Note: every value here is a machine-learned estimate of the named method's result; none was calculated or measured. Some random noise has been added.

In this work, the interface segregation energy for a single S interstitial at the Si(001) face beneath a layer of TiAl2 (remark: an idealized interface) at the estimated r2SCAN level is about -2.45 eV.
The estimated r2SCAN value of the segregation energy (best interface site versus semiconductor bulk, negative values favour pile-up) for Sn substituting for Si sitting between the HfRu (relaxed from COD 1538250) film and the Si(001) surface (remark: an idealized interface) is -0.48 eV.
According to estimated r2SCAN, the solute segregation energy (energy with the dopant at its preferred interface site less that with it in the semiconductor) for Mo3Ge on Ge(001) with As on a host lattice site at the interface (remark: an idealized interface) equals -2.0 eV.
Estimated segregation energy (dopant energy at the best interface site minus that inside the semiconductor) for Ga occupying one Si site at an interface site in the IrO2/Si(110) stack (remark: an idealized interface) (estimated r2SCAN): -0.7 eV.
The estimated r2SCAN data give the solute segregation energy (energy with the dopant at its preferred interface site less that with it in the semiconductor) for the Zn interstitial at the buried interface of ScGe-covered Si(001) (remark: an idealized interface) as -2.0 eV.
